# A fitted model's guesses for real and hypothetical materials

ML-r²SCAN run on Y2RuOsP2O2 [P-4m2] finished: daylight transmittance of a 10 nm film = 32.2 %